# Properties predicted by machine learning for real and hypothetical materials (not simulated directly)

molybdenum containing dissolved chlorine at 750 kelvin was studied in ML-DFT-r2SCAN, where its free energy of segregation to grain boundaries equals -2.2 eV.

Within ML-DFT-HSE06, the (010) surface of La2SiO4 (space group P-1) (from the bulk band edges) is found to have an ionization energy of 3.6 eV.